compound, functional, remark, static dielectric constant ε0
amorphous Si0.89Ta0.06Li0.05Ox, ML-DFT-r2SCAN, a learned potential made the glass, 4.4